ML-r2SCAN predicts that Hf3PN3 (space group P-31m) has a magnetic moment of 0.000 μB/atom.

ML-r2SCAN gives Ba9Sr3La12Ni4Ir4 (space group I4mm) a magnetic moment of 0.008 μB/atom.